Estimates for ideal, clean interfaces

At the ML-r²SCAN+rVV10 level, a Fd-3m YPt2(111)/P63/mmc Sc2O2S(0001) junction (remark: this method failed a lab check: work of separation) shows an ideal work of separation of 1.17 J/m2.
According to ML-r²SCAN+rVV10, a Fddd TiGe2(001)/Pm-3n Nb3Au(111) junction has an ideal work of separation of 3.5 J/m2.
At the ML-r²SCAN+rVV10 level, P4/mbm Hf3Ge2(110) on Fd-3m C(100) (remark: this method failed a lab check: work of separation) shows an ideal work of separation of 5.88 J/m2.
At the ML-r²SCAN+rVV10 level, R-3m Sb(01-15) on Fm-3m Co(100) shows an ideal work of separation of 2.47 J/m2.
According to ML-r²SCAN+rVV10, a R-3m Bi(0001)/Pm-3m MgAu(110) junction has an ideal work of separation of 0.83 J/m2.
At the ML-r²SCAN+rVV10 level, a P63/mmc LaSeF(0001)/P-4m2 AlInP2(100) [zincblende (110)] junction shows an ideal work of separation of 1.02 J/m2.
According to ML-r²SCAN+rVV10, an I-42d CuGaSe2(110)/Fm-3m Li2Te(111) junction has an ideal work of separation of 0.35 J/m2.
According to ML-r²SCAN+rVV10, a Fm-3m Au(111)/Pnma K2SO4(100) junction (remark: this method failed a lab check: work of separation) has an ideal work of separation of 0.3 J/m2.
At the ML-r²SCAN+rVV10 level, a P63/mmc Ta3AlC2(0001)/R-3m RbDyS2(0001) junction (remark: this method failed a lab check: work of separation) shows an ideal work of separation of 0.35 J/m2.
At the ML-r²SCAN+rVV10 level, P21/c TaON(100) on Fm-3m Rb2TeCl6(100) shows an ideal work of separation of 0.42 J/m2.
At the ML-r²SCAN+rVV10 level, a P4/mmm CoPt(101)/F-43m TiNiSn(110) junction (remark: this method failed a lab check: work of separation) shows an ideal work of separation of 3.75 J/m2.
According to ML-r²SCAN+rVV10, a Cmmm Ta5B6(010)/I41md TaP(001) junction has an ideal work of separation of 5.53 J/m2.